# Neural-network predictions for known or invented materials (not simulated directly)

According to ML-r2SCAN, monoclinic intermetallic Sr8Mg2Ag [C2/m, No. 12] has an incompressibility K of 16 GPa.

At the ML-r2SCAN level, tetragonal HfTi2Sb (hafnium titanium antimonide) [P4_2/mmc, No. 131] shows an incompressibility K of 117 GPa.

According to ML-r2SCAN, CaLa6In5 [R-3m] has an incompressibility K of 42 GPa.

At the ML-r2SCAN level, cubic intermetallic HfNi4Au [F-43m, No. 216] shows an incompressibility K of 212 GPa.

According to ML-r2SCAN+rVV10, orthorhombic SrHo2Se4 (strontium holmium selenide) [Cmcm, No. 63] has an incompressibility K of 59 GPa.

At the ML-r2SCAN+rVV10 level, monoclinic AgInThTe3 (silver indium thorium telluride) [P2_1/m, No. 11] shows an incompressibility K of 31 GPa.

According to ML-r2SCAN, orthorhombic intermetallic Sc2CoZn3 [Pmm2, No. 25] has an incompressibility K of 87 GPa.

At the ML-r2SCAN level, orthorhombic intermetallic Ca3Mg5 [Cmcm, No. 63] shows an incompressibility K of 28 GPa.

According to ML-r2SCAN+rVV10, As5Te7I [Cm] has an incompressibility K of 24 GPa.

At the ML-r2SCAN level, tetragonal Ca3CrNi3P2Rh [P4mm, No. 99] shows an incompressibility K of 82 GPa.

At the ML-r2SCAN level, TiHf2N [R-3m] shows an incompressibility K of 157 GPa.

At the ML-r2SCAN level, Sr8Li12Mg3ScSn16 [P-3m1] shows an incompressibility K of 37 GPa.

At the ML-r2SCAN level, hexagonal LaCAl9 [P6_3/mmc, No. 194] shows an incompressibility K of 89 GPa.

At the ML-r2SCAN level, monoclinic Zr2Ir2BiSb (zirconium iridium bismuth antimonide) [Pm, No. 6] shows an incompressibility K of 152 GPa.

According to ML-r2SCAN, hexagonal intermetallic W2Rh3Pt3 [P-6m2, No. 187] has an incompressibility K of 303 GPa.

At the ML-r2SCAN level, Ga4NiPdBa2 [R-3m] shows an incompressibility K of 54 GPa.

According to ML-r2SCAN, Ca2IrPd3Sn4 [P-4m2] has an incompressibility K of 91 GPa.

According to ML-r2SCAN+U, monoclinic Sr2InO(AsO4)2 [Cc, No. 9] has an incompressibility K of 74 GPa.

At the ML-r2SCAN+rVV10 level, monoclinic CaTa2F12 (calcium tantalum fluoride) [C2, No. 5] shows an incompressibility K of 17 GPa.

At the ML-r2SCAN+U level, orthorhombic MnAl2UO8 (manganese aluminum uranium oxide) [Cmmm, No. 65] shows an incompressibility K of 219 GPa.

According to ML-r2SCAN, trigonal ThMn6CN [P-31m, No. 162] has an incompressibility K of 101 GPa.

At the ML-r2SCAN level, monoclinic Ta2GeSb8 [C2/m, No. 12] shows an incompressibility K of 56 GPa.

At the ML-r2SCAN level, rhombohedral intermetallic In3Pd7Pt12 [R-3m, No. 166] shows an incompressibility K of 212 GPa.

According to ML-r2SCAN, rhombohedral Zn2V2O7 (zinc vanadium oxide) [R32, No. 155] has an incompressibility K of 79 GPa.

According to ML-r2SCAN, Gd3MnRh3 [I41md] has an incompressibility K of 98 GPa.

At the ML-r2SCAN+U level, monoclinic TaFe3O(PO4)3 [P2_1/m, No. 11] shows an incompressibility K of 101 GPa.

According to ML-r2SCAN, monoclinic intermetallic Ca3InGaCo [P2_1/c, No. 14] has an incompressibility K of 36 GPa.

According to ML-r2SCAN, tetragonal intermetallic BaGa4Ca4 [I4/mmm, No. 139] has an incompressibility K of 32 GPa.

According to ML-r2SCAN, monoclinic Cu2InSeS2 [Cc, No. 9] has an incompressibility K of 74 GPa.

According to ML-r2SCAN, Sc3RhC7 [Cmcm] has an incompressibility K of 177 GPa.

At the ML-r2SCAN level, Y3Pt4NbS8 [C2/m] shows an incompressibility K of 87 GPa.

At the ML-r2SCAN level, monoclinic KCuCl3 (potassium copper chloride) [P2_1/c, No. 14] shows an incompressibility K of 18 GPa.